Surrogate-model predictions

Task: estimate the estimated HSE06 result for Al on Hf's site next to Ni on Hf's site in ferroelectric orthorhombic HfO2.
Answer: reaction energy gain for Al_Hf(-1) + Ni_Hf(0) → Al_Hf–Ni_Hf(-1) 0.55 eV